Estimated by a model fitted to DFT

Q: What does ML-estimated r2SCAN+rVV10 give for an Ir₃Ge₇(110) (Im3̄m)/HfMo₂(110) (Fd3̄m) junction?
A: The separation work is 3.98 J/m^2.

Q: What does ML-estimated r2SCAN+rVV10 give for a tin(100) (I4₁/amd)/zinc orthostannate (001) (Imma) [spinel (100)] junction (remark: this method failed a lab check: work of separation)?
A: The separation work is 1.37 J/m^2.

Task: estimate the ML-estimated r2SCAN+rVV10 result for an aluminum(110) (Fm3̄m)/Ti₃B₄(001) (Immm) junction.
Answer: separation work 2.97 J/m^2

Task: estimate the ML-estimated r2SCAN+rVV10 result for a barium zirconate (110) (Pm3̄m)/beryllium sulfide (110) (F4̄3m) junction.
Answer: separation work 1.46 J/m^2